Approximate values from a learned model for materials that may not exist:

With ML-r²SCAN+rVV10 with HSE06 band edges, we obtain for the cubic Pd(111)/cubic Dy2O3(110) interface (remark: this method failed a lab check; 4f levels left out) an electron barrier of 2.8 eV.